Approximate values from a learned model (not calculations)

an ML model of the study of a defect (r2SCAN+rVV10, against HSE06's band edges, with one trapped carrier's self-interaction removed) run on LiCd2Zn2AlS6 in P1, F incorporated on the S sublattice (remark: further charges may be stable) finished: formation energy of the defect with the Fermi level at mid-gap, under growth conditions that favour it = 1.13 eV
ML-r2SCAN with HSE06 band edges run on Hf2ON2 in I4/mmm, S incorporated on the Hf sublattice, in the growth regime where the defect forms most readily (remark: further charges may be stable) finished: energy of defect formation with the Fermi level at the gap centre = 6.31 eV
ML-r2SCAN+rVV10 with HSE06 band edges run on GaAl6Sb7 in R3, Ga on Al's site, in the growth that favours it most (remark: further charges may be stable) finished: energy of defect formation with the Fermi level at the gap centre = -0.03 eV
ML-r2SCAN with HSE06 band edges run on ZnInDyO4 in R3m, missing Zn atom, in the growth regime where the defect forms most readily (remark: further charges may be stable) finished: energy of defect formation with the Fermi level at the gap centre = 3.44 eV